ML estimates for known or invented materials

| Formula | Space group | System | Theory | Remark | Result |
|---|---|---|---|---|---|
| (116) BeSnAs2 surface | #122 | - | ML-r2SCAN+rVV10 | - | surface energy 1.04 J m⁻² |
| amorphous aluminum zirconium silicon oxide (Zr/(Al+Zr+Si) = 0.38, Si/(Al+Zr+Si) = 0.08) | - | - | ML-r2SCAN+rVV10 | a learned potential made the glass | mass density (ρ) 4.12 g/cm^3 |
| hafnium | #194 | dilute solid solution of copper | ML-r2SCAN | - | enthalpy of solution from the pure element 0.66 eV |
| cubic LaS(100)/zinc-blende AlSb(100) stack | - | - | ML-r2SCAN+rVV10 | this method failed a lab check | interface separation energy 1.23 J m⁻² |
| Bi3Ga5O12 | #230 | C_i defect | an ML model of the study of a defect (r2SCAN, against HSE06's band edges) | further charges may be stable | mid-gap defect formation energy in the most favourable chemical-potential limit 4.78 eV |
| cubic MgAg(100)/monoclinic Ba2ZnO3(001) stack | - | - | ML-r2SCAN+rVV10 | this method failed a lab check | interface separation energy 1.11 J m⁻² |
| CoRh5S8 | #216 | - | ML-HSE06 | - | predicted bandgap 0.00 eV |
| Yb/diamond(110) interface | - | - | ML-r2SCAN | - | interfacial energy per unit area (γ_int) 3.35 J m⁻² |